# ML estimates for possibly hypothetical materials

Hf4Pd7Ta14Zn6 [#148]
functional: ML-DFT-r2SCAN
T_vis of a 10 nm film: 18.7 %

Ge3PY3 [#12]
functional: ML-DFT-r2SCAN
T_vis of a 10 nm film: 29.2 %

Ba3Ca2Sr3 [#71]
functional: ML-DFT-r2SCAN
T_vis of a 10 nm film: 58.9 %

MgNbTe4 [#164]
functional: ML-r2SCAN+rVV10
T_vis of a 10 nm film: 42.2 %

NbSc14Zr [#38]
functional: ML-DFT-r2SCAN
T_vis of a 10 nm film: 26.4 %

AgAl3Fe3Ti4Zn [#8]
functional: ML-DFT-r2SCAN
T_vis of a 10 nm film: 20.4 %

Ag2Pt6Si [#22]
functional: ML-DFT-r2SCAN
T_vis of a 10 nm film: 24.5 %

Mo4NYZn2 [#164]
functional: ML-DFT-r2SCAN
T_vis of a 10 nm film: 16.9 %